orthorhombic Cd5Mg5Ni12Sb2 (space group Amm2) / ML-r2SCAN / predicted band gap 0.00 eV
rhombohedral AgDySSe (space group R3m) / ML-r²SCAN+rVV10 (remark: 4f levels left out) / predicted band gap 1.95 eV